Rough figures, taken from calculations and perturbed at random.

Checked the approximate DFT-r2SCAN diffusional activation energy for diffusion of Al-site Mn via Al vacancies in fcc Al and got 2.05 eV.
The approximate DFT-r2SCAN prediction for the diffusional activation energy of diffusion of Pt-site Sn via Pt vacancies in fcc Pt is about 1.03 eV.
The entry for diffusion of Co-site Ag via Co vacancies in hcp Co records the approximate DFT-r2SCAN diffusional activation energy as about 2.20 eV.
Entry for diffusion of Ti-site Mo via Ti vacancies in hcp Ti: approximate DFT-r2SCAN diffusional activation energy = 2.0 eV.
Evaluating the diffusional activation energy for Ti migration by the vacancy mechanism in Ta (Im-3m, bcc, on Ta's site, paired with a vacancy of Ta) with approximate DFT-r2SCAN gives about 3.59 eV.
The table lists the approximate DFT-r2SCAN diffusional activation energy for diffusion of W-site Ti via W vacancies in bcc W as about 5.99 eV.
Based on approximate DFT-r2SCAN, the diffusional activation energy for Ru migration by the vacancy mechanism in Nb (Im-3m, bcc, on Nb's site, paired with a vacancy of Nb) is estimated at 4.20 eV.
Density functional theory with approximate DFT-r2SCAN puts the diffusional activation energy for diffusion of Cu-site Nb via Cu vacancies in fcc Cu at about 1.98 eV.
Q: What is the approximate DFT-r2SCAN diffusional activation energy for In migration by the vacancy mechanism in Nb (Im-3m, bcc, on Nb's site, paired with a vacancy of Nb)? A: about 3.35 eV.
[approximate DFT-r2SCAN] The diffusional activation energy for Mn migration by the vacancy mechanism in Ni (Fm-3m, fcc, on Ni's site, paired with a vacancy of Ni) is about 3.1 eV.
For diffusion of Ni-site Co via Ni vacancies in fcc Ni, the approximate DFT-r2SCAN diffusional activation energy is about 2.92 eV.
